PtAgBi2 (space group #164) by ML-DFT-r2SCAN => ρ(300 K) 15.6 μΩ·cm